{"compound": "ScAg4 deposited on O-terminated diamond (001)", "method": "ML-r²SCAN", "γ_int [J m⁻²]": -4.20}
{"compound": "ScSe deposited on Ga2AsSb (001)", "method": "ML-r²SCAN", "γ_int [J m⁻²]": 0.10}
{"compound": "Hf2Pd deposited on Cd2SeTe (110)", "method": "ML-r²SCAN", "γ_int [J m⁻²]": 0.25}
{"compound": "ZrC deposited on Si (111)", "method": "ML-r²SCAN", "γ_int [J m⁻²]": 0.77}
{"compound": "ScAg4 deposited on SiGe (001)", "method": "ML-r²SCAN", "γ_int [J m⁻²]": 0.40}
{"compound": "LaSi on ZnS(001)", "method": "ML-r²SCAN", "γ_int [J m⁻²]": -1.43}
{"compound": "PdSi on 6H-SiC(0001)", "method": "ML-r²SCAN", "γ_int [J m⁻²]": 1.59}
{"compound": "VSi2 deposited on InGaAs2 (110)", "method": "ML-r²SCAN", "γ_int [J m⁻²]": 1.62}
{"compound": "Zr5Ge3 on AlSb(001)", "method": "ML-r²SCAN", "γ_int [J m⁻²]": 0.63}
{"compound": "NbNi3 deposited on 3C-SiC (110)", "method": "ML-r²SCAN", "γ_int [J m⁻²]": 1.79}
{"compound": "ScNi2Ga deposited on AlGaSb2 (001)", "method": "ML-r²SCAN", "γ_int [J m⁻²]": 0.29}
{"compound": "FeNi3 deposited on GaN (10-10)", "method": "ML-r²SCAN", "γ_int [J m⁻²]": 2.60}
{"compound": "RuAl deposited on Ge (110)", "method": "ML-r²SCAN", "γ_int [J m⁻²]": 0.84}
{"compound": "Cr3Si deposited on AlGaAs2 (001)", "method": "ML-r²SCAN", "γ_int [J m⁻²]": 2.13}
{"compound": "VSi2 on F-terminated diamond(111)", "method": "ML-r²SCAN", "γ_int [J m⁻²]": -3.20}
{"compound": "NiSi2 deposited on GaN (000-1)", "method": "ML-r²SCAN", "γ_int [J m⁻²]": 1.21}
{"compound": "Zr2Si deposited on BAs (001)", "method": "ML-r²SCAN", "γ_int [J m⁻²]": 0.63}
{"compound": "TaRh3 deposited on c-BN (001)", "method": "ML-r²SCAN", "γ_int [J m⁻²]": 4.32}
{"compound": "La5Si3 deposited on BeTe (001)", "method": "ML-r²SCAN", "γ_int [J m⁻²]": -1.10}
{"compound": "Cu2Sb deposited on Si (111)", "method": "ML-r²SCAN", "γ_int [J m⁻²]": 0.51}
{"compound": "TaB2 deposited on GaN (000-1)", "method": "ML-r²SCAN", "γ_int [J m⁻²]": 0.08}
{"compound": "Pt2Sn3 on ZnO(0001)", "method": "ML-r²SCAN", "γ_int [J m⁻²]": 1.16}
{"compound": "Ti3Ir deposited on Ge (001)", "method": "ML-r²SCAN", "γ_int [J m⁻²]": 0.20}
{"compound": "Yb deposited on Cd2SeTe (001)", "method": "ML-r²SCAN", "γ_int [J m⁻²]": -3.57}
{"compound": "AuIn2 deposited on Ga2AsP (001)", "method": "ML-r²SCAN", "γ_int [J m⁻²]": 0.83}
{"compound": "K deposited on InAlP2 (001)", "method": "ML-r²SCAN", "γ_int [J m⁻²]": -0.10}
{"compound": "ScCu deposited on BeTe (001)", "method": "ML-r²SCAN", "γ_int [J m⁻²]": -0.37}
{"compound": "PdGa deposited on ZnO (0001)", "method": "ML-r²SCAN", "γ_int [J m⁻²]": 1.28}
{"compound": "Hf2Si deposited on β-Ga2O3 (100)", "method": "ML-r²SCAN", "γ_int [J m⁻²]": -2.87}
{"compound": "ZrB12 deposited on Si (111), with interfacial Ca", "method": "ML-r²SCAN", "γ_int [J m⁻²]": 0.80}
{"compound": "Sr5Ge3 on ZnS(001)", "method": "ML-r²SCAN", "γ_int [J m⁻²]": -1.49}
{"compound": "LuSi on Ge(111)", "method": "ML-r²SCAN", "γ_int [J m⁻²]": 0.27}